Estimates, from a fitted model

Rb₃N -> ML-estimated direct gap E_g^d: 2.39 eV